{"formula": "Tl2SCl6", "sg": "P4mm, tetragonal", "xc": "ML-HSEsol", "remark": "without LO-TO splitting", "highest phonon wavenumber at q = 0 (without LO–TO splitting) [cm^-1]": 446}
{"formula": "amorphous La-Zr-Hf-O-N (cation ratio La:Zr:Hf = 45:39:16, N/(N+O) = 0.12)", "xc": "ML-r2SCAN", "remark": "a learned potential made the glass", "static dielectric constant": 24.6}
{"formula": "Nb3CuO8", "sg": "P21/c, monoclinic", "case": "nickel incorporated on the copper sublattice (NiCu)", "xc": "ML-HSE06", "remark": "further charges may be stable", "(0/+) thermodynamic transition level above the valence band edge [eV]": 1.05}
{"formula": "Y2Si2O7", "sg": "Fd-3m, cubic", "case": "oxygen interstitial (O_i)", "xc": "ML-HSE06", "remark": "further charges may be stable", "(0/+) thermodynamic transition level above the valence band edge [eV]": 0.78}
{"formula": "BiCaS2F(100)", "sg": "P4/nmm, tetragonal", "case": "from the bulk band edges", "xc": "ML-HSE06", "IP [eV]": 5.29}
{"formula": "Pd3O2N2", "sg": "Pmmm, orthorhombic", "xc": "ML-r2SCAN", "E_form [eV atom⁻¹]": -0.06}
{"formula": "amorphous Y51Al49 oxide", "xc": "ML-r²SCAN+rVV10", "remark": "a learned potential made the glass", "formation energy E_f [eV atom⁻¹]": -3.56}
{"formula": "interface between Re(0001) and HfO2(210) (polar orthorhombic hafnia structure)", "xc": "ML-r²SCAN+rVV10 with HSE06 band edges", "φBn [eV]": 2.53}
{"formula": "CuSrSi4O10", "sg": "P4/ncc, tetragonal", "xc": "ML-r²SCAN+U", "predicted band gap [eV]": 2.98}
{"formula": "Re(0001)/monolayer GaSe junction", "xc": "ML-r²SCAN+rVV10 with HSE06 band edges", "remark": "this method failed a lab check", "φBn [eV]": 0.74}
{"formula": "Al5PdPt6(100)", "sg": "Immm, orthorhombic", "xc": "ML-r2SCAN", "specific surface energy [J/m2]": 1.61}
{"formula": "ScOCl", "sg": "Pmmn", "case": "Y on Sc's site", "xc": "ML-HSE06", "remark": "further charges may be stable", "(0/+) thermodynamic transition level above the valence band edge [eV]": 0.47}